Estimated by a model fitted to DFT

We ran ML-predicted r2SCAN+rVV10 on Im-3m Li(110) on Cmce Ga(111) and found that its ideal work of separation is 1.84 J/m².
When W(110) on Ni2Si(101) (Co2Si structure) is calculated with ML-predicted r2SCAN+rVV10 (remark: this method has passed no lab check, and failed one on pairs that react), the ideal work of separation is 4.84 J/m².
When the Pb(111)/B-terminated MoB2(0001) interface is calculated with ML-predicted r2SCAN+rVV10 (remark: this method has passed no lab check, and failed one on pairs that react), the ideal work of separation is 1.52 J/m².
When Fd-3m Y2Ti2O7(100) on P-31m CdAs2O6(10-10) is calculated with ML-predicted r2SCAN+rVV10, the ideal work of separation is 1.73 J/m².